{"formula": "amorphous silicon titanium lanthanum oxynitride (Ti/(Si+Ti+La) = 0.24, La/(Si+Ti+La) = 0.1, N/(N+O) = 0.2)", "xc": "ML-r2SCAN meta-GGA", "remark": "a learned potential made the glass", "energy of formation [eV per atom]": -2.6}
{"formula": "amorphous Ga0.18Si0.15Se0.67", "xc": "ML-r2SCAN+D3", "remark": "a learned potential made the glass", "energy of formation [eV per atom]": -0.4}
{"formula": "amorphous Si0.47Al0.28Ti0.25O1.86", "xc": "ML-r2SCAN meta-GGA", "remark": "a learned potential made the glass", "energy of formation [eV per atom]": -3.0}
{"formula": "amorphous Si0.85Y0.13Ba0.02O1.92", "xc": "ML-r2SCAN meta-GGA", "remark": "a learned potential made the glass", "energy of formation [eV per atom]": -3.0}
{"formula": "amorphous As30Sb11Ga13Te46", "xc": "ML-r2SCAN+D3", "remark": "a learned potential made the glass", "energy of formation [eV per atom]": 0.0}
{"formula": "amorphous silicon titanium oxynitride (Ti/(Si+Ti) = 0.19, N/(N+O) = 0.37)", "xc": "ML-r2SCAN meta-GGA", "remark": "a learned potential made the glass", "energy of formation [eV per atom]": -2.2}
{"formula": "amorphous Se64Ta36 oxynitride with 14% N", "xc": "ML-r2SCAN meta-GGA", "remark": "a learned potential made the glass", "energy of formation [eV per atom]": -1.9}
{"formula": "amorphous Si0.82Ta0.18O2.09", "xc": "ML-r2SCAN meta-GGA", "remark": "a learned potential made the glass", "energy of formation [eV per atom]": -2.9}
{"formula": "amorphous Ge0.36Sb0.21Se0.07S0.36", "xc": "ML-r2SCAN+D3", "remark": "a learned potential made the glass", "energy of formation [eV per atom]": -0.1}
{"formula": "amorphous S95Y5 oxide", "xc": "ML-r2SCAN meta-GGA", "remark": "a learned potential made the glass", "energy of formation [eV per atom]": -2.0}
{"formula": "amorphous Ge0.19Si0.16Te0.65", "xc": "ML-r2SCAN+D3", "remark": "a learned potential made the glass", "energy of formation [eV per atom]": 0.0}
{"formula": "amorphous Si0.57Sc0.33Mg0.1O1.735", "xc": "ML-r2SCAN meta-GGA", "remark": "a learned potential made the glass", "energy of formation [eV per atom]": -3.1}
{"formula": "amorphous Si0.9Sc0.1O1.95", "xc": "ML-r2SCAN meta-GGA", "remark": "a learned potential made the glass", "energy of formation [eV per atom]": -3.0}
{"formula": "amorphous As40Mg37Al23 oxide", "xc": "ML-r2SCAN meta-GGA", "remark": "a learned potential made the glass", "energy of formation [eV per atom]": -2.6}
{"formula": "amorphous Al54Y24Si22 oxide", "xc": "ML-r2SCAN meta-GGA", "remark": "a learned potential made the glass", "energy of formation [eV per atom]": -3.3}
{"formula": "amorphous Ga0.06As0.59Se0.06S0.29", "xc": "ML-r2SCAN+D3", "remark": "a learned potential made the glass", "energy of formation [eV per atom]": -0.1}
{"formula": "amorphous Ti0.39Al0.32Si0.18Ta0.11O1.895", "xc": "ML-r2SCAN meta-GGA", "remark": "a learned potential made the glass", "energy of formation [eV per atom]": -3.0}
{"formula": "amorphous Si0.72Y0.24Al0.04O1.86", "xc": "ML-r2SCAN meta-GGA", "remark": "a learned potential made the glass", "energy of formation [eV per atom]": -3.1}
{"formula": "amorphous Ni54Si46 oxide", "xc": "ML-r2SCAN meta-GGA", "remark": "a learned potential made the glass", "energy of formation [eV per atom]": -2.5}
{"formula": "amorphous silicon magnesium oxynitride (Mg/(Si+Mg) = 0.24, N/(N+O) = 0.37)", "xc": "ML-r2SCAN meta-GGA", "remark": "a learned potential made the glass", "energy of formation [eV per atom]": -2.2}
{"formula": "amorphous Si0.81Al0.15Ta0.04O1.94", "xc": "ML-r2SCAN meta-GGA", "remark": "a learned potential made the glass", "energy of formation [eV per atom]": -2.9}
{"formula": "amorphous Y0.54Si0.26Mg0.2O1.53", "xc": "ML-r2SCAN meta-GGA", "remark": "a learned potential made the glass", "energy of formation [eV per atom]": -3.4}
{"formula": "amorphous As65La35 oxide", "xc": "ML-r2SCAN meta-GGA", "remark": "a learned potential made the glass", "energy of formation [eV per atom]": -2.5}
{"formula": "amorphous As39Si8Ge10Se43", "xc": "ML-r2SCAN+D3", "remark": "a learned potential made the glass", "energy of formation [eV per atom]": -0.1}